Machine-learning estimates, not calculations

We ran surrogate r2SCAN+rVV10 on the P4/mmm MnIr(110)/C2/c ZnSiO3(110) interface (remark: this method failed a lab check: work of separation) and found that its work of separation is 1.66 J m-2. When the P4/mbm YB4(001)/Fm-3m Ag(100) interface is calculated with surrogate r2SCAN+rVV10, the work of separation is 2.07 J m-2. When the I-42d AgAlTe2(101)/F-43m GaP(110) interface is calculated with surrogate r2SCAN+rVV10, the work of separation is 0.53 J m-2. We ran surrogate r2SCAN+rVV10 on the Fm-3m Cu(111)/R-3m Sr3V2O8(0001) interface (remark: this method failed a lab check: work of separation) and found that its work of separation is 0.63 J m-2. We ran surrogate r2SCAN+rVV10 on the I-4 Cu2ZnSnS4(100)/I4/mmm Na2HgO2(001) interface and found that its work of separation is 0.22 J m-2. We ran surrogate r2SCAN+rVV10 on the P6_3/mmc AlTi4N3(0001)/I-42m Zr3GeO8(001) interface (remark: this method failed a lab check: work of separation) and found that its work of separation is 4.24 J m-2. When Pm-3m TmTl(110) on Fm-3m HfB12(110) is calculated with surrogate r2SCAN+rVV10, the work of separation is 3.41 J m-2. When Fm-3m Al(110) on R-3m CaCN2(11-20) is calculated with surrogate r2SCAN+rVV10 (remark: this method failed a lab check: work of separation), the work of separation is 0.68 J m-2. When the P6_3/mmc Os(0001)/Pa-3 PdAs2(111) interface is calculated with surrogate r2SCAN+rVV10, the work of separation is 3.64 J m-2. We ran surrogate r2SCAN+rVV10 on the I4/mmm La2BiO2(101)/Pnnm CaBr2(100) interface (remark: this method failed a lab check: work of separation) and found that its work of separation is 0.64 J m-2. When the I4/mcm CuAl2(110)/P6_3/mmc Hf(0001) interface is calculated with surrogate r2SCAN+rVV10, the work of separation is 3.53 J m-2. We ran surrogate r2SCAN+rVV10 on the P-4m2 InGaSb2(001) [zincblende (100)]/I4/mmm SnF4(001) interface and found that its work of separation is 0.36 J m-2. We ran surrogate r2SCAN+rVV10 on P6/mmm ScB2(0001) on I-4 Ni3P(101) and found that its work of separation is 3.95 J m-2. We ran surrogate r2SCAN+rVV10 on the Fm-3m PrH2(111)/Fm-3m Ag(111) interface and found that its work of separation is 1.45 J m-2. When the Fd-3m LuIr2(100)/Pm-3m TiRu(110) interface is calculated with surrogate r2SCAN+rVV10, the work of separation is 4.4 J m-2. We ran surrogate r2SCAN+rVV10 on the P-6m2 MoP(10-10)/Fm-3m LaMg3(111) interface and found that its work of separation is 2.95 J m-2.